These calculated values have been blurred a little, so none is exact.

Approximate DFT (r2SCAN) migration barrier for 3D percolation for diffusion of interstitial Cr in rhombohedral LaAlO3 (R-3c, 2+ charge state, unpaired electrons: 4): 2.1 eV.
Checked the approximate hybrid DFT (HSE06) migration barrier along [0 1 0] for diffusion of interstitial P in orthorhombic YF3 (Pnma, 5+ charge state) (remark: 1 of the search's elastic bands or relaxations gave no result, which could hide a lower path) and got 2.97 eV.
Result for diffusion of interstitial F in cuprite Cu2O (Pn-3m, 1- charge state) (remark: The lowest form's or the saddle's largest moves, in the smaller cell and then in HSE06, add up to over 0.8 Å, so HSE06's value is less sure), approximate hybrid DFT (HSE06) level, migration barrier for 3D percolation: about 0.29 eV.
This section concerns diffusion of interstitial Ta in diamond-cubic Si (Fd-3m, neutral charge state, unpaired electrons: 1) (remark: If the spin changes on the way, to 3 unpaired electrons, the barrier in r2SCAN could be as low as 2.43 eV; If the spin changes on the way, to 3 unpaired electrons, the barrier in HSE06 could be as low as 2.36 eV), whose migration barrier for 3D percolation in approximate DFT (r2SCAN) is about 3.0 eV.
We consider diffusion of interstitial Br in zinc-blende ZnSe (F-43m, 1- charge state), for which the approximate DFT (r2SCAN) migration barrier for 3D percolation is 0.63 eV.
This section concerns diffusion of interstitial S in diamond-cubic Si (Fd-3m, neutral charge state), whose migration barrier for 3D percolation in approximate hybrid DFT (HSE06) is 1.70 eV.
The approximate DFT (r2SCAN) number for the migration barrier for 3D percolation of vacancy-assisted diffusion of substitutional Ag on Cu sites in fcc Cu (Fm-3m) is 0.82 eV.
For reference, the approximate DFT (r2SCAN) migration energy for two-dimensional diffusion in the (0 0 1) plane for diffusion of interstitial K in bulk 2H-MoS2 (P6_3/mmc, 1+ charge state) (remark: r2SCAN's barrier changed by -0.35 eV from the smaller supercell to the larger, so it may not be converged in the cell's size) is 1.0 eV.
The table lists the approximate DFT (r2SCAN) migration barrier for 3D percolation for Si migration by the interstitial mechanism in ZnS (F-43m, zinc-blende, charge 0) (remark: At the highest saddle the closed shell isn't the lowest electronic state) as 0.87 eV.
Using approximate DFT (r2SCAN), we find that the migration barrier for 3D percolation for vacancy-assisted diffusion of substitutional Be on Zn sites in zinc-blende ZnS (F-43m, 2- charge state) is 1.41 eV.
The approximate hybrid DFT (HSE06) migration barrier for 3D percolation for Sn migration by the interstitial mechanism in Al2O3 (R-3c, corundum, charge 0) (remark: In r2SCAN a form with the displaced host atom further from the guest, or the host further rearranged, lies up to 0.4 eV below the lowest compact form) is about 2.55 eV.
When vacancy-assisted diffusion of substitutional Sn on Zn sites in wurtzite ZnO (P6_3mc, neutral charge state) is treated with approximate hybrid DFT (HSE06), the migration energy for two-dimensional diffusion in the (0 0 1) plane is about 1.65 eV.
